Approximate values from a learned model (not simulated directly).

With ML-DFT-r2SCAN, we obtain for tetragonal AgBS2 in I-42d a static dielectric constant ε0 of 9.

Calculations on C38H34N6 in Pnma with ML-r²SCAN and r²SCAN+rVV10 yield a static dielectric constant ε0 of 3.8.

Calculations on orthorhombic Cd2ZnO3 in Cmc2_1 with ML-DFT-r2SCAN yield a static dielectric constant ε0 of 12.

With ML-DFT-r2SCAN, we obtain for tetragonal Y3Si6N11 in P4bm a static dielectric constant ε0 of 13.

Calculations on monoclinic Li4(OH)3Cl in P2_1/m with ML-DFT-r2SCAN yield a static dielectric constant ε0 of 4.5.

With ML-DFT-r2SCAN, we obtain for monoclinic YNbO4 in C2/c a static dielectric constant ε0 of 20.

With ML-r²SCAN+U and HSE06, we obtain for rhombohedral CaMoF6 in R-3 a static dielectric constant ε0 of 5.3.

With ML-r²SCAN0, we obtain for tetragonal Ca3TiO5 in P-42m a static dielectric constant ε0 of 11.

Calculations on monoclinic AgMoO3F in P2_1/m with ML-DFT-r2SCAN yield a static dielectric constant ε0 of 15.

Calculations on As in Cmc21 with ML-HSEsol yield a static dielectric constant ε0 of 11.

Calculations on orthorhombic Sr2BeSe2 in Cmc2_1 with ML-r²SCAN and r²SCAN+rVV10 yield a static dielectric constant ε0 of 11.

With ML-DFT-r2SCAN, we obtain for tetragonal NaMg2GaS4 in I-42m a static dielectric constant ε0 of 7.

With ML-r²SCAN+rVV10 and HSE06, we obtain for monoclinic LiGa5S8 in C2 a static dielectric constant ε0 of 9.

Calculations on orthorhombic CsSi3NCl6O6 in Amm2 with ML-DFT-r2SCAN yield a static dielectric constant ε0 of 4.1.

Calculations on tetragonal PbMn2F6 in P-4 with ML-r²SCAN+U and HSE06 yield a static dielectric constant ε0 of 16.

Calculations on monoclinic KB3SeO7 in P2_1 with ML-DFT-r2SCAN yield a static dielectric constant ε0 of 5.9.

Calculations on monoclinic Ca2BCrO5 in Cm with ML-r²SCAN+U and HSE06 yield a static dielectric constant ε0 of 12.

Calculations on tetragonal CuSr2BS4 in I-42m with ML-r²SCANh yield a static dielectric constant ε0 of 11.

With ML-r²SCAN and r²SCAN+rVV10, we obtain for cubic Zn8Te7Se in F-43m a static dielectric constant ε0 of 10.

Calculations on rhombohedral Mn2Nb3NiO9 in R-3 with ML-r²SCAN+U and HSE06 yield a static dielectric constant ε0 of 22.

With ML-DFT-r2SCAN, we obtain for monoclinic Ra2Ta2O7 in C2/m a static dielectric constant ε0 of 8.

Calculations on orthorhombic Na2BeSe2 in Ibam with ML-r²SCAN and PBEsol+U yield a static dielectric constant ε0 of 10.

With ML-DFT-r2SCAN, we obtain for orthorhombic La2AuAlTe5 in Cmc2_1 a static dielectric constant ε0 of 23.

With ML-DFT-r2SCAN, we obtain for triclinic AlPOSe3 in P1 a static dielectric constant ε0 of 7.